Neural-network predictions for real and hypothetical materials

[ML-r2SCAN+rVV10 with HSE06 band edges] ordered GeSe₀.₇₅S₀.₂₅ (No. 2), substitutional As impurity at the Se site (As(Se)), under the most favorable growth conditions for the defect (remark: further charges may be stable): formation energy ΔE_f with the Fermi level at the center of the bandgap = 0.4 eV
[ML-r2SCAN with HSE06 band edges] argyrodite Ag₇PS₆, substitutional F impurity at the S site (F(S)), under the most favorable growth conditions for the defect (remark: further charges may be stable): formation energy ΔE_f with the Fermi level at the center of the bandgap = 0.5 eV
[ML-r2SCAN+rVV10 with HSE06 band edges] LaAgTe₂ (No. 113), Ag-on-La antisite (Ag(La)), under the most favorable growth conditions for the defect (remark: further charges may be stable): formation energy ΔE_f with the Fermi level at the center of the bandgap = 0.6 eV
[ML-r2SCAN+rVV10 with HSE06 band edges] Al₄SnSe₇ (No. 7), substitutional Ag impurity at the Sn site (Ag(Sn)), under the most favorable growth conditions for the defect (remark: further charges may be stable): formation energy ΔE_f with the Fermi level at the center of the bandgap = 0.2 eV
[ML-r2SCAN with HSE06 band edges] Rb₃Ca₂SbO₆ (No. 12), substitutional Ba impurity at the Rb site (Ba(Rb)), under the most favorable growth conditions for the defect (remark: further charges may be stable): formation energy ΔE_f with the Fermi level at the center of the bandgap = 0.0 eV
[ML-r2SCAN+rVV10 with HSE06 band edges] BiSb₃S₆ (No. 115), substitutional F impurity at the S site (F(S)), under the most favorable growth conditions for the defect (remark: further charges may be stable): formation energy ΔE_f with the Fermi level at the center of the bandgap = 0.0 eV
[ML-r2SCAN+rVV10 with HSE06 band edges] Zn₃BeTe₄ (No. 121), missing Be atom (v(Be)), under the most favorable growth conditions for the defect (remark: further charges may be stable): formation energy ΔE_f with the Fermi level at the center of the bandgap = -0.2 eV
[ML-r2SCAN with HSE06 band edges] Zn₃AsS₄ (No. 2), S interstitial (Sᵢ), under the most favorable growth conditions for the defect (remark: further charges may be stable): formation energy ΔE_f with the Fermi level at the center of the bandgap = 1.4 eV